These calculated values have been blurred a little, so none is exact

formula, system, method, remark, migration barrier for 3D diffusion [eV]
fluorite-type CaF2, "tungsten interstitial migration, q=+2", approximate r2SCAN, "4 of the search's elastic bands or relaxations gave no result, which could hide a lower path; r2SCAN's barrier changed by -0.58 eV from the smaller supercell to the larger, so it may not be converged in the cell's size; The program warned of excitonic_instability at the lowest form or on the highest hop, so an electronic state may not be the lowest; At the highest saddle the closed shell isn't the lowest electronic state", 3.62